Estimates for ideal, clean interfaces

Within ML-estimated r2SCAN+rVV10, a cubic YIr₂(110)/hexagonal LaCu₂(10-11) stack is found to have a work of separation of 3.28 J/m².
R-3m NaYS2(0001) on P-3m1 MgAl2C2(0001) was studied in ML-estimated r2SCAN+rVV10, where its work of separation equals 0.3 J/m².
Within ML-estimated r2SCAN+rVV10, Pm-3m RuAl(100) on I4/mmm Pr2O2Te(103) (remark: this method failed a lab check: work of separation) is found to have a work of separation of 2.55 J/m².
a cubic Tl₂PtCl₆(110)/cubic BaSnO₃(110) stack was studied in ML-estimated r2SCAN+rVV10, where its work of separation equals 0.43 J/m².
Within ML-estimated r2SCAN+rVV10, a tetragonal TaAs(001)/cubic ThTe(110) stack is found to have a work of separation of 2.85 J/m².
Within ML-estimated r2SCAN+rVV10, a tetragonal Cu₂ZnGeSe₄(001)/orthorhombic Cs₂Se₃(010) stack is found to have a work of separation of 0.45 J/m².
a tetragonal Pt₂Si(101)/rhombohedral CsICl₂(10-11) stack was studied in ML-estimated r2SCAN+rVV10 (remark: this method failed a lab check: work of separation), where its work of separation equals 1.16 J/m².
Within ML-estimated r2SCAN+rVV10, P63mc InN(10-10) on C2/c BiO2(100) is found to have a work of separation of 1.11 J/m².
a tetragonal SrNb₄O₆(001)/orthorhombic NiSb₂(101) stack was studied in ML-estimated r2SCAN+rVV10, where its work of separation equals 1.29 J/m².
an orthorhombic BaPd(111)/orthorhombic FeSe₂(001) stack was studied in ML-estimated r2SCAN+rVV10 (remark: this method failed a lab check: work of separation), where its work of separation equals 1.4 J/m².
Within ML-estimated r2SCAN+rVV10, an orthorhombic PtGe(101)/hexagonal SrAgP(10-12) stack (remark: this method failed a lab check: work of separation) is found to have a work of separation of 1.76 J/m².
a rhombohedral Sb₂Te₂Se(0001)/cubic BP(111)B stack was studied in ML-estimated r2SCAN+rVV10, where its work of separation equals 0.36 J/m².